| crystal | space group | functional | predicted E_gap [eV] |
|---|---|---|---|
| ZrScTi2Bi4 | P2/m | ML-DFT (r2SCAN) | 0.00 |
| CrOs3B8 | P63/mmc | ML-DFT (r2SCAN) | 0.00 |